Estimates from a network trained on simulations for real and hypothetical materials (not calculations):

| Crystal | Method | Remark | Effective work function [eV] |
|---|---|---|---|
| crystalline CdZrN₂ on amorphous ZrO₂ | ML-r2SCAN | a learned potential made the glass; this method failed a lab check | 3.94 |
| crystalline NiW on amorphous Al₂O₃ | ML-r2SCAN | a learned potential made the glass; this method failed a lab check | 4.38 |
| Re₃Ir on amorphous SiO₂ | ML-r2SCAN | a learned potential made the glass; this method failed a lab check | 4.47 |
| largely disordered HfTa on amorphous ZrO₂, interfacial oxygen 7 nm⁻² | ML-r2SCAN | a learned potential made the glass; this method failed a lab check | 3.57 |
| CaY on amorphous Al₂O₃ | ML-r2SCAN | a learned potential made the glass; this method failed a lab check | 3.28 |
| crystalline Nb₃MoC₄ on amorphous HfSiO₄, interfacial oxygen 2 nm⁻² | ML-r2SCAN | a learned potential made the glass; this method failed a lab check | 5.40 |
| crystalline Re₃Zn on amorphous Al₂O₃, interfacial oxygen 4.5 nm⁻² | ML-r2SCAN | a learned potential made the glass; this method failed a lab check | 5.01 |
| crystalline HfTiN₂ on amorphous ZrO₂, interfacial oxygen 2 nm⁻² | ML-r2SCAN | a learned potential made the glass; this method failed a lab check | 3.87 |
| Si₃Pd on amorphous ZrO₂ | ML-r2SCAN | a learned potential made the glass; this method failed a lab check | 3.85 |
| crystalline Zr₃BaC₄ on amorphous HfO₂, interfacial oxygen 4.5 nm⁻² | ML-r2SCAN | a learned potential made the glass; this method failed a lab check | 3.46 |
| largely disordered Sc₃W on amorphous HfSiO₄ | ML-r2SCAN | a learned potential made the glass; this method failed a lab check | 3.68 |
| crystalline NbAlN₂ on amorphous HfO₂, interfacial oxygen 2 nm⁻² | ML-r2SCAN | a learned potential made the glass; this method failed a lab check | 3.79 |
| crystalline Cr3Hf on amorphous HfO2 with 7 O/nm² between them | ML-r2SCAN | a learned potential made the glass; this method failed a lab check | 3.91 |
| Tc₃Y on amorphous ZrO₂, interfacial oxygen 7 nm⁻² | ML-r2SCAN | a learned potential made the glass; this method failed a lab check | 3.79 |
| Cu₃Ni on amorphous HfO₂ | ML-r2SCAN | a learned potential made the glass; this method failed a lab check | 4.12 |
| Zr₃Hf on amorphous Al₂O₃ | ML-r2SCAN | a learned potential made the glass; this method failed a lab check | 3.69 |
| crystalline Ga₃NiC₄ on amorphous HfO₂, interfacial oxygen 4.5 nm⁻² | ML-r2SCAN | a learned potential made the glass; this method failed a lab check | 4.17 |
| CaTa on amorphous HfSiO₄ | ML-r2SCAN | a learned potential made the glass; this method failed a lab check | 3.66 |
| crystalline Ti₃Hf on amorphous ZrO₂ | ML-r2SCAN | a learned potential made the glass; this method failed a lab check | 3.55 |
| Cu₃Au on amorphous HfO₂, interfacial oxygen 2 nm⁻² | ML-r2SCAN | a learned potential made the glass; this method failed a lab check | 4.92 |
| crystalline PtZr on amorphous HfO2 | ML-r2SCAN | a learned potential made the glass; this method failed a lab check | 3.72 |
| largely disordered Al₃Hf on amorphous ZrO₂, interfacial oxygen 4.5 nm⁻² | ML-r2SCAN | a learned potential made the glass; this method failed a lab check | 3.56 |
| largely disordered Sc3Ni on amorphous Al2O3 | ML-r2SCAN | a learned potential made the glass; this method failed a lab check | 3.35 |
| Ni₃Pt on amorphous SiO₂ | ML-r2SCAN | a learned potential made the glass; this method failed a lab check | 4.51 |
| AuIr on amorphous HfSiO4 | ML-r2SCAN | a learned potential made the glass; this method failed a lab check | 5.06 |
| PbMg on amorphous SiO₂ | ML-r2SCAN | a learned potential made the glass; this method failed a lab check | 3.58 |
| Ca3Ru on amorphous Al2O3 | ML-r2SCAN | a learned potential made the glass; this method failed a lab check | 3.28 |
| Ga3Mg on amorphous SiO2 | ML-r2SCAN | a learned potential made the glass; this method failed a lab check | 3.63 |
| crystalline Ta₃OsC₄ on amorphous Al₂O₃, interfacial oxygen 7 nm⁻² | ML-r2SCAN | a learned potential made the glass; this method failed a lab check | 4.54 |
| crystalline TaN on amorphous ZrO₂, interfacial oxygen 7 nm⁻² | ML-r2SCAN | a learned potential made the glass; this method failed a lab check | 5.11 |
| crystalline W₃ZrN₄ on amorphous Al₂O₃, interfacial oxygen 2 nm⁻² | ML-r2SCAN | a learned potential made the glass; this method failed a lab check | 5.27 |
| IrMg on amorphous ZrO₂, interfacial oxygen 4.5 nm⁻² | ML-r2SCAN | a learned potential made the glass; this method failed a lab check | 3.96 |